Rough figures, taken from calculations and perturbed at random

Calculations on a pair made of sulfur on the oxygen site and a vacant gallium site (S_O–Va_Ga) in β-Ga2O3 with approximate HSE06 (remark: S_O–v_Ga can rearrange into a lower defect) yield an E_c − ε(3−/1−) of 1.16 eV.
Calculations on iron on the aluminum site (Fe_Al) in wurtzite AlN with approximate HSE06 yield an E_c − ε(0/1+) of 5.65 eV.
Calculations on a pair made of lanthanum on the hafnium site and nitrogen on the oxygen site (La_Hf–N_O) in baddeleyite-type HfO2 with approximate HSE06 (remark: La_Hf–N_O(0) has rearranged away from the named sites; the host may rearrange around La_Hf–N_O(0)) yield an E_c − ε(2−/0) of 3.02 eV.
With approximate HSE06, we obtain for a pair made of magnesium on the aluminum site and a vacant lanthanum site (Mg_Al–Va_La) in rhombohedral LaAlO3 (R-3c) (remark: the host may rearrange around Mg_Al–v_La(+1); a lower state of Mg_Al–v_La(+1) may be missing; the host may rearrange around Mg_Al–v_La(0)) an E_c − ε(0/1+) of 4.54 eV.
Calculations on a pair made of magnesium on the silicon site and nitrogen on the carbon site (Mg_Si–N_C) in 4H-SiC with approximate HSE06 yield an E_c − ε(0/1+) of 3.15 eV.